A fitted model's guesses for materials that may not exist

According to ML-r²SCAN+rVV10, bilayer TiNbSe4 (remark: this method failed a lab check) has a W_sep of 0.356 J m-2.
At the ML-r²SCAN+U level, PbMn3O4 in No. 8 shows a predicted VBM–CBM gap of 0.92 eV.
According to ML-r²SCAN on a learned potential's paths, Al hopping between interstitial positions in Sc6Co7Al16 in No. 225 (path: the easiest) has a diffusion barrier of 1.87 eV.
At the ML-DFT-r2SCAN level, V3Re on top of Al2O3 (remark: a learned potential made the glass; this method failed a lab check) shows a gate electrode EWF of 3.93 eV.
At the ML-r²SCAN+rVV10 level, the W(110)–NaCl(110) (rock salt structure) interface (remark: this method failed a lab check) shows an ideal work of separation of 0.63 J m-2.
At the ML-HSE06 with spin–orbit coupling level, In0.75Al0.25As0.375P0.625/In0.9375Ga0.0625As0.8125P0.1875 (substrate: AlP(001)) (remark: this method failed a lab check) shows a conduction band offset (second layer relative to the first layer) of -0.49 eV.
At the ML-r²SCAN+rVV10 level, LiCd4In2AgTe8 in No. 82 shows a rigidity modulus of 12.8 GPa.
At the ML-DFT-r2SCAN level, BeO in No. 221 shows a static relative permittivity of 15.7.